Ca$_2$BiGaS$_5$ (space group #36) | ML-r²SCAN + SOC | CB spin splitting 37 meV
SrSnCr$_2$O$_8$ (space group #100) | ML-r²SCAN + SOC | CB spin splitting 0 meV
Na$_8$La$_{16}$NbSb$_7$O$_{48}$ (space group #2) | ML-r²SCAN + SOC | CB spin splitting 0 meV
KRbNbO$_3$F (space group #6) | ML-r²SCAN + SOC | CB spin splitting 0 meV
Cs$_6$As$_2$PBr$_{10}$Cl$_5$ (space group #3) | ML-r²SCAN + SOC | CB spin splitting 0 meV
AgBiTeS (space group #186) | ML-r²SCAN + SOC | CB spin splitting 21 meV
C$_3$H$_8$N$_2$O$_6$Mg (space group #19) | ML-r²SCAN + SOC | CB spin splitting 0 meV
Mg$_3$TeO$_2$ (space group #148) | ML-r²SCAN + SOC | CB spin splitting 0 meV
Na2UF8 (space group Imm2, orthorhombic) | ML-r²SCAN + SOC | CB spin splitting 9 meV
RbInCr$_2$O$_8$ (space group #12) | ML-r²SCAN + SOC | CB spin splitting 0 meV
K3Rb2CeF9 (space group P-3m1) | ML-r²SCAN + SOC | CB spin splitting 0 meV
K2Pb2USe6 (space group C2/m) | ML-r²SCAN + SOC | CB spin splitting 0 meV
La$_3$ScTe$_6$ (space group #14) | ML-r²SCAN + SOC | CB spin splitting 0 meV
Cs$_3$Y$_2$ScSe$_6$ (space group #12) | ML-r²SCAN + SOC | CB spin splitting 0 meV
Rb4ZnGa2 (space group R-3m) | ML-r²SCAN + SOC | CB spin splitting 0 meV
Ba$_2$Al$_3$O$_6$F (space group #2) | ML-r²SCAN + SOC | CB spin splitting 0 meV
PbIn2Cl8 (space group C2/m) | ML-r²SCAN + SOC | CB spin splitting 0 meV
CaZn$_3$S$_4$ (space group #194) | ML-r²SCAN + SOC | CB spin splitting 0 meV
CsIn$_5$Te$_8$ (space group #3) | ML-r²SCAN + SOC | CB spin splitting 8 meV
Mg$_4$PtF$_{12}$ (space group #51) | ML-r²SCAN + SOC | CB spin splitting 0 meV
Zr$_4$O$_5$N$_2$ (space group #1) | ML-r²SCAN + SOC | CB spin splitting 0 meV
La$_2$Mg$_9$Zr$_3$O$_{18}$ (space group #14) | ML-r²SCAN + SOC | CB spin splitting 0 meV
GdAgOS (space group #129) | ML-r²SCAN + SOC | CB spin splitting 0 meV
RbCdSb (space group #129) | ML-r²SCAN + SOC | CB spin splitting 0 meV